Estimates, from a fitted model

# ML-estimated band-gap energy [electronvolts]; ML-estimated total thermal conductivity [W m⁻¹ K⁻¹]; ML-estimated formation enthalpy [eV atom⁻¹]
LiTiCu3O4, 2.20 1.57 -1.72
BeSb, 0.67 14.8 -0.03
Pnma Fe2Si0.5Sn0.5Se4, 0.59 1.43 -0.44
Co2PdV4Se12, 0.35 2.03 -0.62
GeTlI3, 1.83 0.321 -0.45
Cs2ZrI6, 2.30 0.463 -1.47
CuFe0.96Cd0.04Se2, 0.23 6.1 -0.37
Nd0.39Pr0.61VO4, 3.30 4.75 -3.14
Co2SiTe4, 0.59 1.74 -0.24
Cs4BiRu3Se7, 0.65 0.64 -0.75
ZnI1.75Br0.25O6, 3.88 1.17 -0.63
Fd-3m Zn(YS2)2, 2.48 2.88 -1.97
CuW0.98S0.02O4, 2.36 3.72 -1.76
Fe0.3Cu0.7P2, 0.60 7.2 -0.31
CrB2(SrSe2)6, 1.53 0.72 -1.44
Tl2TeWO6, 3.32 0.78 -1.50
KCu2HgS3, 1.31 0.65 -0.57
Cs1.96Rb0.04NaFeCl6, 2.28 1.00 -1.85
Pbcm In3Si5N9O, 3.34 10.8 -0.98
Rb2Tb2PdAs2S9, 1.75 0.83 -1.19
Fm-3m Ba0.17Pb0.83S, 1.06 0.81 -0.81
Ba0.02Sr2.98MgSb2O9, 4.34 2.54 -2.66
K2Bi8S13, 1.07 0.72 -0.50
Mg0.97Zn0.03O, 7.52 23.6 -3.09